Estimated by a model fitted to DFT

According to ML-estimated HSE06, one C atom in place of a host Ga atom immediately neighbouring Fe occupying one Ga site in zinc-blende GaAs has a complex binding energy, C_Ga(+1) + Fe_Ga(-1) → C_Ga–Fe_Ga(0) of 0.44 eV.